amorphous 74.1SiO2·17.6Sc2O3·8.2SrO by ML-DFT (r2SCAN) (remark: a learned potential made the glass) => formation energy E_f -3.17 eV atom⁻¹
amorphous Si84Sc16 oxide by ML-DFT (r2SCAN) (remark: a learned potential made the glass) => formation energy E_f -3.01 eV atom⁻¹
amorphous 26.1Ta2O5·42SiO2·18.8La2O3·13SrO by ML-DFT (r2SCAN) (remark: a learned potential made the glass) => formation energy E_f -3.23 eV atom⁻¹
a-Si0.61Ta0.39O1.167N0.685 by ML-DFT (r2SCAN) (remark: a learned potential made the glass) => formation energy E_f -2.12 eV atom⁻¹